Crystal; Symmetry; System; Method; Remark; Result
SiBO2; No. 122; H interstitial; ML-DD-RSH-CAM; further charges may be stable; (+/0) charge transition level above the VBM 2.22 eV
YNbSn; No. 129; (001) slab; ML-r2SCAN meta-GGA; -; surface energy σ 0.81 J/m²
Hf3GeO8; No. 215; substitutional N impurity at the O site, in the growth limit that most favours this defect; ML-r2SCAN with HSE06 band edges; further charges may be stable; E_form (EF at midgap) 1.90 eV
1L-SnSe2 contacted by Pb(100); -; -; ML-r2SCAN+rVV10; -; work per unit area to rigidly separate the interface 0.65 J/m²
P; No. 64; dilute substitutional Be dopant; ML-r2SCAN+rVV10; -; impurity solution energy relative to its pure element 0.43 eV
aluminum containing dissolved selenium at 800 kelvin; -; -; ML-r2SCAN meta-GGA; -; grain-boundary segregation free energy ΔG_seg -0.87 eV
I-42d CuInTe2(001)/I41/a BaMoO4(001) heterointerface; -; -; ML-r2SCAN+rVV10 with HSE06 band edges; -; VBO (CuInTe2 − BaMoO4) 3.07 eV
BiBe16Al15O16N16; No. 8; -; ML-r2SCAN meta-GGA; -; clamped-ion permittivity ε∞ computed with the r2SCAN functional 3.86